Surrogate-model predictions

Within ML-estimated r2SCAN+rVV10, Pmmm KAuO2(011) grown on Pna2_1 ZnSiN2(100) is found to have a work of separation W_sep of 1.4 J m-2.
P6_3/mmc NbSe2(0001) grown on I-42d AgAlS2(103) was studied in ML-estimated r2SCAN+rVV10 (remark: this method failed a lab check: work of separation), where its work of separation W_sep equals 0.3 J m-2.
Pm-3m YZn(111) grown on I4/mmm Sr4P2O(110) was studied in ML-estimated r2SCAN+rVV10 (remark: this method failed a lab check: work of separation), where its work of separation W_sep equals 1.3 J m-2.
P-6m2 WN(0001) grown on R32 Ni3S2(10-11) was studied in ML-estimated r2SCAN+rVV10, where its work of separation W_sep equals 3.5 J m-2.
Pmmn Ag3Sn(100) on P-6m2 InSe(0001) was studied in ML-estimated r2SCAN+rVV10 (remark: this method failed a lab check: work of separation), where its work of separation W_sep equals 0.4 J m-2.
Within ML-estimated r2SCAN+rVV10, Pnnm PtGe2(010) grown on Pm-3m ZrRh3(110) is found to have a work of separation W_sep of 3.7 J m-2.
Within ML-estimated r2SCAN+rVV10, P2_13 RhSi(110) grown on Pm-3m KZnF3(110) (remark: this method failed a lab check: work of separation) is found to have a work of separation W_sep of 0.6 J m-2.
Pnma La2TiO5(100) grown on F-43m CdTe(110) was studied in ML-estimated r2SCAN+rVV10, where its work of separation W_sep equals 0.6 J m-2.